Task: estimate the ML model of a dielectric-dependent hybrid + SOC result for the BaZrO3/AgNbO3 heterojunction, coherently strained to (001)-oriented Sr0.5Ca0.5Zr0.75Ti0.25O3 (remark: this method failed a lab check).
Answer: barrier height for holes going from BaZrO3 to AgNbO3 -1.1 eV

Task: estimate the ML model of a dielectric-dependent hybrid + SOC result for BaTiO3/La0.5Y0.5ScO3 on LaScO3(001) (remark: this method failed a lab check).
Answer: barrier height for holes going from BaTiO3 to La0.5Y0.5ScO3 0.4 eV

Q: What does an ML model of a dielectric-dependent hybrid + SOC give for the β-Al0.75Ga1.25O3/β-Al0.75In0.5Ga0.75O3 heterojunction, coherently strained to (010)-oriented β-In0.25Ga1.75O3 (remark: this method failed a lab check)?
A: The barrier height for holes going from β-Al0.75Ga1.25O3 to β-Al0.75In0.5Ga0.75O3 is 0.0 eV.

Task: estimate the ML model of a dielectric-dependent hybrid + SOC result for the BiAlO3/AgTaO3 heterojunction, coherently strained to (001)-oriented CaTiO3 (remark: this method failed a lab check).
Answer: barrier height for holes going from BiAlO3 to AgTaO3 0.0 eV

Q: What does an ML model of a dielectric-dependent hybrid + SOC give for KNbO3/KTa0.5Sb0.5O3 on SrZr0.5Hf0.5O3(001) (remark: this method failed a lab check)?
A: The barrier height for holes going from KNbO3 to KTa0.5Sb0.5O3 is 0.5 eV.

Q: What does an ML model of a dielectric-dependent hybrid + SOC give for the La0.5Bi0.5InO3/AgTaO3 heterojunction, coherently strained to (001)-oriented PrScO3 (remark: this method failed a lab check)?
A: The barrier height for holes going from La0.5Bi0.5InO3 to AgTaO3 is 0.1 eV.

Task: estimate the ML model of a dielectric-dependent hybrid + SOC result for the SrHfO3/PbZrO3 heterojunction, coherently strained to (001)-oriented SrZr0.5Ti0.5O3 (remark: this method failed a lab check).
Answer: barrier height for holes going from SrHfO3 to PbZrO3 -1.3 eV

Q: What does an ML model of a dielectric-dependent hybrid + SOC give for Y0.5Bi0.5ScO3/KTa0.5Nb0.5O3 on SrHfO3(001) (remark: this method failed a lab check)?
A: The barrier height for holes going from Y0.5Bi0.5ScO3 to KTa0.5Nb0.5O3 is 0.5 eV.